{"formula": "Hf7O11N2", "sg": "P1", "xc": "ML-r2SCAN+rVV10", "bulk modulus [GPa]": 222}
{"formula": "a-In19.4Hf17.2O63.4", "xc": "ML-r2SCAN+rVV10", "remark": "a learned potential made the glass", "density [g/cm³]": 8.13}
{"formula": "CsRb2Au3Sb2", "sg": "R-3m", "xc": "ML-r2SCAN+rVV10", "hole mass [m_e]": 0.53}
{"formula": "Ba3NiAu", "sg": "C2/m", "case": "Ba and Au on each other's sites, charge: 0", "xc": "ML-r²SCAN", "energy to exchange two nearby atoms [eV]": 2.22}